Machine-learning estimates, not calculations

Crystal  Symmetry  System  Theory  Remark  Result
diamond cubic Si  Fd-3m  Sb replacing a Si atom paired with a Li_i interstitial  estimated HSE06  shallow levels aren't counted  +2/0 ionization level above the VBM 0.99 eV
alpha-Al2O3  R-3c  Cu on the Al sublattice in the first coordination shell of one Zn atom in place of a host Al atom  surrogate HSE06  shallow levels aren't counted  position of the +1/0 level above the VBM 0.61 eV
hafnon, HfSiO4  -  extra, interstitial F atom beside an In_Hf substitution  ML-estimated HSE06  shallow levels aren't counted  ε(+1/0) above the valence band maximum 0.14 eV
crystalline InGaZnO4, with Ga and Zn ordered in rows  -  nearest-neighbour configuration of Ti at a site normally held by In and Na substituting for Ga  ML-HSE06  shallow levels aren't counted  ε(+1/0) − E_V 0.47 eV
bulk 2H-MoS2  -  Ba at a site normally held by Mo in the first coordination shell of a single Zn atom replacing Mo  ML-HSE06  shallow levels aren't counted  -2/-3 ionization level above the VBM 1.21 eV
C  Fd-3m  Te_C-V_C pair  surrogate HSE06  shallow levels aren't counted  0/-1 thermodynamic level (from VBM) 3.17 eV
β-Ga2O3  -  Se occupying one O site as a nearest neighbour of the Nb-on-Ga substitution  estimated HSE06  shallow levels aren't counted  location of ε(+1/0) above the valence band edge 3.44 eV
HfZrO4  Pc  complex of Se substituting for O and a single O interstitial at nearest-neighbour separation, an ordered alloy  ML-predicted HSE06  shallow levels aren't counted  transition level above valence band (+6/+4) 0.46 eV